Rough figures, taken from calculations and perturbed at random

We ran approximate HSE06 hybrid DFT on Zr on Si's site next to interstitial F in α-quartz SiO2 [P3221] (remark: Zr_Si–F_i can rearrange into a lower defect) and found that its acceptor ionization energy (0/-) is 2 eV.
When the H interstitial neighboring Al incorporated on the Sc sublattice in cubic Sc2O3 is calculated with approximate HSE06 hybrid DFT (remark: Al_Sc–H_i(-1) is lower with its parts further apart), the (+/-) CTL above the VBM is 4.03 eV.